Compound & Symmetry & Functional & Estimated band gap [eV] \\
\hline
Hf3NbPd2 & P4/mmm & ML-DFT (r2SCAN) & 0.00 \\
Sc3CoCu2 & Cmmm & ML-DFT (r2SCAN) & 0.00 \\
Fe₇Ge₂ & P6̄2m, #189 & ML-DFT (r2SCAN) & 0.00 \\
Cd₁₅Cu₃₂CaO₆₄ & I4̄, #82 & ML-r2SCAN+U & 0.48 \\